Crystal	Space group	Case	Theory	Remark	Result
Al2Mo3O12	R-3c, rhombohedral	-	ML-r2SCAN meta-GGA	-	static dielectric constant 6.2
Ti2Pd3/4H-SiC(000-1) Schottky contact	-	-	ML-r2SCAN with HSE06 band edges	this method failed a lab check	electron barrier 1.4 eV
amorphous B35Na35Si30 oxide	-	-	ML-r2SCAN with HSE06's shift	a learned potential made the glass; this method failed a lab check	predicted Tauc gap 6.3 eV
Be6Fe5Ge3N14	P3, trigonal	-	ML-r2SCAN, quasi-harmonic to first order	-	mean linear thermal expansion at 300 K by r2SCAN 4 10⁻⁶/K
ZrVN3	C2/m, monoclinic	(100) surface, from the bulk band edges	ML-HSE06 hybrid DFT	-	ionization potential 6.1 eV
La5AgC4	P4/mmm, tetragonal	-	ML-r2SCAN meta-GGA	-	bulk modulus 74 GPa
Ni(111) deposited on LaGaO3(120)	-	-	ML-r2SCAN+rVV10 with HSE06 band edges	-	electron barrier 2.5 eV
RbNdSc3In3Te8	Pmma	-	ML-HSEsol	-	formation energy -1.2 eV per atom